Calculated results with some random noise added

bixbyite In2O3 (Ia-3), C on O's site next to W on In's site; approximate hybrid DFT (HSE06) (remark: a level of C_O–W_In may be missing); transition level above valence band (+3/+1): 1.68 eV
monoclinic zirconium oxide, (Hᵢ + Sr_Zr) complex; approximate hybrid DFT (HSE06) (remark: the host may rearrange around Sr_Zr–H_i(+2); a lower state of Sr_Zr–H_i(+2) may be missing; the host may rearrange around Sr_Zr–H_i(+1)); transition level above valence band (+2/+1): 1.26 eV
beta-trisilicon tetranitride, (P_Si + C_Si) complex; approximate hybrid DFT (HSE06); binding energy (positive if they attract) (C_Si(0) + P_Si(-1) → C_Si–P_Si(-1)): 1.46 eV
wurtzite aluminium nitride (P6₃mc), (Mg_Al + Mg_Al) complex; approximate hybrid DFT (HSE06); binding energy (positive if they attract) (Mg_Al(0) + Mg_Al(0) + h⁺ → Mg_Al–Mg_Al(+1)): 0.21 eV
rutile germanium oxide, (N_O + N_O) complex; approximate hybrid DFT (HSE06); transition level above valence band (0/-1): 2.06 eV
HfO₂ (hafnium dioxide) (Pca2₁), (Mg_Hf + C_O) complex; approximate hybrid DFT (HSE06) (remark: the host may rearrange around Mg_Hf(0)); binding energy (positive if they attract) (between neutral defects): 5.75 eV
β-gallia (C2/m), (Li_Ga + Ca_Ga) complex; approximate hybrid DFT (HSE06); binding energy (positive if they attract) (Ca_Ga(-1) + Li_Ga(-2) → Ca_Ga–Li_Ga(-3)): -0.85 eV
Al2O3 (R-3c), Zr migration by the vacancy mechanism, corundum, on Al's site, paired with a vacancy of Al, charge -2; approximate DFT (r2SCAN); migration barrier (in all three dimensions): 2.7 eV
InGaZnO₄ (indium gallium zinc oxide) (P2/m), (Fᵢ + Fᵢ) complex, ordered alloy structure; approximate hybrid DFT (HSE06) (remark: F_i can rearrange into a lower defect); binding energy (positive if they attract) (between neutral defects): 2.7 eV
SiO₂ (silicon dioxide) (P3₂21), Li hopping between interstitial positions, α-quartz, +1 charge state; approximate DFT (r2SCAN); migration barrier (along [0 0 1]): 0.29 eV
h-boron nitride (P6₃/mmc), (Mg_B + Be_B) complex; approximate hybrid DFT (HSE06) (remark: Be_B–Mg_B(0) has rearranged away from the named sites); binding energy (positive if they attract) (Be_B(-1) + Mg_B(+1) → Be_B–Mg_B(0)): 1.22 eV
wurtzite gallium(III) nitride, (V_Ga + Ge_Ga) complex; approximate hybrid DFT (HSE06); transition level above valence band (+1/0): 1.11 eV